Machine-learning estimates, not calculations

crystal, space group, case, theory, remark, result
periclase (MgO), -, complex of Zn on the Mg sublattice and substitutional As on the Mg site at nearest-neighbour separation, surrogate HSE06, -, binding energy (attraction positive) for As_Mg(+2) + Zn_Mg(0) → As_Mg–Zn_Mg(+2) 0.33 eV
h-BN, P63/mmc, Ti_B substitution beside N on the B site, ML-predicted HSE06, shallow levels aren't counted, 0/-1 level relative to the VBM 4.01 eV
baddeleyite (ZrO2), -, complex of iodine substituting for oxygen and manganese substituting for zirconium, ML-estimated HSE06, -, complex binding energy for total charge -2 1.42 eV
anatase TiO2, I41/amd, tungsten substituting for titanium beside fluorine substituting for oxygen, ML-estimated HSE06, -, binding energy when E_F lies at the conduction band's bottom -0.05 eV
α-quartz SiO2, -, nearest-neighbor pair of a Na_Si substitution and a B_Si substitution, surrogate HSE06, -, binding energy (positive if they attract) (Fermi level at the valence band's top) 1.73 eV
bixbyite In2O3, -, In_O-Sn_In pair, ML-estimated HSE06, -, binding energy (positive if they attract) (In_O(+5) + Sn_In(+1) → In_O–Sn_In(+6)) -1.5 eV
zinc-blende GaP, -, C_P–V_P complex with charge 0, surrogate r2SCAN, -, migration barrier 2.75 eV
monoclinic HfO2, -, As_Hf-V_O pair, ML-estimated HSE06, -, binding energy with the Fermi level at mid-gap 0.9 eV
HfZrO4, Pc, "Ag atom occupying a Zr site next to Mn on the Zr site, an ordered alloy", ML-estimated HSE06, shallow levels aren't counted, -4/-5 thermodynamic level below the CBM 2.28 eV
bixbyite Y2O3, -, diffusing B interstitials in the +1 charge state, ML-predicted r2SCAN, -, long-range migration barrier 1.51 eV
zinc-blende ZnTe, -, Ge_Zn substitution beside carbon at a tellurium site, ML-predicted HSE06, shallow levels aren't counted, charge transition level (0/-2) below the conduction band minimum 0.7 eV
α-Al2O3, R-3c, vanadium interstitial complexed with a Si dopant on an Al site, estimated HSE06, shallow levels aren't counted, ε(4+/3+) − Ev 1.9 eV
bulk 2H-MoS2, -, complex of Se at a S site and interstitial Fe, estimated HSE06, shallow levels aren't counted, E(+2/+1) − E_VBM 0.38 eV
bulk 2H-WS2, -, Sn_W substitution next to a vacant tungsten site, surrogate HSE06, -, binding energy of the pair in charge state -3 0.06 eV
wurtzite GaN, -, Mg replacing a Ga atom paired with Se replacing a N atom, ML-HSE06, -, binding energy for E_F pinned at the conduction band's bottom 0.62 eV
silicon, -, complex of interstitial Co and Cu at an interstitial site at nearest-neighbour separation, estimated HSE06, -, charge-neutral pair binding energy 0.64 eV
2H-AlN, -, Ni_Al-V_Al pair, estimated HSE06, shallow levels aren't counted, "-2/-3 level, VBM-referenced 2.86 eV"
4H-SiC, -, F_C-Mg_Si complex, ML-predicted HSE06, shallow levels aren't counted, ε(0/-1) above the valence band maximum 1.88 eV
rhombohedral LaAlO3, R-3c, 1NN complex of the Fe interstitial with the W-on-La substitution, ML-HSE06, shallow levels aren't counted, ε(+7/+6) − E_V 0.14 eV
bixbyite Sc2O3, -, nearest-neighbour pair of substitutional Ge on the Sc site and Ga substituting for Sc, estimated HSE06, shallow levels aren't counted, (-1/-3) level measured from the valence band maximum 5.36 eV
cubic diamond (C), -, interstitial Mn beside a Zr atom occupying a C site, ML-estimated HSE06, -, binding energy for Zr_C(0) + Mn_i(0) → Zr_C–Mn_i(0) 1.42 eV
ZnSe, -, "P_Se–V_Se complex carrying total charge +1, zinc-blende", ML-estimated r2SCAN, -, diffusion barrier 1.65 eV
β-Si3N4, -, Li on the Si sublattice adjacent to substitutional Ge on the Si site, ML-estimated HSE06, shallow levels aren't counted, +1/0 ionization level above the VBM 0.2 eV
Si2N2O, Cmc21, first-neighbour pair formed by substitutional Te on the N site and an interstitial C atom, ML-predicted HSE06, -, binding energy with pair and constituents neutral 2.97 eV